# Output of a DFT surrogate for possibly hypothetical materials (not first-principles results)

We ran ML-r²SCAN+rVV10 on amorphous 52.7B₂O₃–35.1MgO–12.2SiO₂ (mol%) (remark: a learned potential made the glass) and found that its energy of formation is -2.7 eV atom⁻¹.

We ran ML-r²SCAN+rVV10 on amorphous Ti78Nb10Lu7Ni5 oxide (remark: a learned potential made the glass) and found that its energy of formation is -3.2 eV atom⁻¹.

When amorphous Zn72Hf25Si3 oxide is calculated with ML-r²SCAN+rVV10 (remark: a learned potential made the glass), the energy of formation is -2.3 eV atom⁻¹.

We ran ML-r²SCAN+rVV10 on amorphous As₂₈Ge₁₉Se₅₃ (remark: a learned potential made the glass) and found that its energy of formation is -0.1 eV atom⁻¹.